Machine-learning estimates, not calculations

crystal	functional	remark	result
YIr2(110) on SrN2O6(110)	estimated r2SCAN+rVV10	this method failed a lab check: work of separation	work per unit area to separate the interface into two free surfaces 1.72 J/m2
YSb(100) on ScAuSn(100)	estimated r2SCAN+rVV10	this method failed a lab check: work of separation	work per unit area to separate the interface into two free surfaces 1.93 J/m2
TaN(10-10) (P-6m2) on PaIr3(100)	estimated r2SCAN+rVV10	-	work per unit area to separate the interface into two free surfaces 2.97 J/m2
Cr2AlC(0001) on Al4C3(0001)	estimated r2SCAN+rVV10	this method failed a lab check: work of separation	work per unit area to separate the interface into two free surfaces 2.36 J/m2
SrMg(110) on Sr3SiO(010)	estimated r2SCAN+rVV10	this method failed a lab check: work of separation	work per unit area to separate the interface into two free surfaces 0.9 J/m2
SrO(100) on FeSi(110)	estimated r2SCAN+rVV10	-	work per unit area to separate the interface into two free surfaces 1.07 J/m2
hexagonal La(0001) on MgAl2C2(0001)	estimated r2SCAN+rVV10	this method failed a lab check: work of separation	work per unit area to separate the interface into two free surfaces 1.34 J/m2
Cu2HgGeS4(001) on MnSe(100)	estimated r2SCAN+rVV10	-	work per unit area to separate the interface into two free surfaces 0.82 J/m2
Im-3m Mo(100) on Cmcm Nb2B3(010)	estimated r2SCAN+rVV10	-	work per unit area to separate the interface into two free surfaces 6.86 J/m2
P63/mmc Zr(0001) on P63/mcm Hf5Si3(0001)	estimated r2SCAN+rVV10	-	work per unit area to separate the interface into two free surfaces 3.61 J/m2
WN(0001) on Ag2SeO4(001)	estimated r2SCAN+rVV10	this method failed a lab check: work of separation	work per unit area to separate the interface into two free surfaces 4.44 J/m2
Cu3Au(111) on ScPO4(100) (zircon structure)	estimated r2SCAN+rVV10	this method failed a lab check: a work of adhesion's change between two substrates	reversible work per unit area to separate the interface into two free surfaces 0.57 J/m2
Cmcm TiSi2(010) on R-3c InF3(10-14)	estimated r2SCAN+rVV10	this method failed a lab check: work of separation	work per unit area to separate the interface into two free surfaces 2.1 J/m2
Pm-3m HoRh(111) on F-43m AlAs(110)	estimated r2SCAN+rVV10	this method failed a lab check: work of separation	work per unit area to separate the interface into two free surfaces 2.36 J/m2
Ag(111) on HfSi2(001)	estimated r2SCAN+rVV10	-	work per unit area to separate the interface into two free surfaces 2.05 J/m2
La(001) bonded to BaO(001)	estimated r2SCAN+rVV10	this method failed a lab check: a work of adhesion's change between two substrates	reversible work per unit area to separate the interface into two free surfaces 0.99 J/m2
Pm-3m HfIr3(111) on Pm-3m TmAu(111)	estimated r2SCAN+rVV10	-	work per unit area to separate the interface into two free surfaces 3.47 J/m2
P63/mmc Nb2GaC(10-10) on R-3m Y2C(0001)	estimated r2SCAN+rVV10	-	work per unit area to separate the interface into two free surfaces 1.82 J/m2
Fm-3m NiSi2(111) on Imm2 Cu2SnTe3(101)	estimated r2SCAN+rVV10	-	work per unit area to separate the interface into two free surfaces 1.22 J/m2
LiTl(111) on tetragonal ZrO2(101)	estimated r2SCAN+rVV10	this method failed a lab check: work of separation	work per unit area to separate the interface into two free surfaces 0.94 J/m2
YPd3(110) on Zr3AlN(001)	estimated r2SCAN+rVV10	-	work per unit area to separate the interface into two free surfaces 3.87 J/m2
CaTe(100) on BaAu2O4(112)	estimated r2SCAN+rVV10	-	work per unit area to separate the interface into two free surfaces 1.76 J/m2
CaMg2Bi2(0001) on hexagonal CdS(0001)B	estimated r2SCAN+rVV10	-	work per unit area to separate the interface into two free surfaces 1.07 J/m2
LaPt2(100) on ZnGa2Se4(100)	estimated r2SCAN+rVV10	this method failed a lab check: work of separation	work per unit area to separate the interface into two free surfaces 1.69 J/m2
CoAl(110) bonded to YVO4(110)	estimated r2SCAN+rVV10	this method failed a lab check: a work of adhesion's change between two substrates	reversible work per unit area to separate the interface into two free surfaces 1.17 J/m2
ThIr5(10-10) on δ-NbN(100)	estimated r2SCAN+rVV10	-	work per unit area to separate the interface into two free surfaces 3.37 J/m2
Bi2Ru2O7(100) on Bi2Ir2O7(100)	estimated r2SCAN+rVV10	-	work per unit area to separate the interface into two free surfaces 3.02 J/m2
Rh(100) on Co2B(211)	estimated r2SCAN+rVV10	-	work per unit area to separate the interface into two free surfaces 4.94 J/m2
Na(110) bonded to YB6(111)	estimated r2SCAN+rVV10	this method has passed no lab check, and failed one on pairs that react	reversible work per unit area to separate the interface into two free surfaces 0.86 J/m2
P-6m2 LiPd(10-10) on Fm-3m Fe3Al(100)	estimated r2SCAN+rVV10	-	work per unit area to separate the interface into two free surfaces 3.44 J/m2
P4/mmm CuAu(110) on P63/mmc PtSn(10-10)	estimated r2SCAN+rVV10	-	work per unit area to separate the interface into two free surfaces 1.89 J/m2
Pm-3m Ni3Ge(111) on P63/mmc Li3P(0001)	estimated r2SCAN+rVV10	this method failed a lab check: work of separation	work per unit area to separate the interface into two free surfaces 1.26 J/m2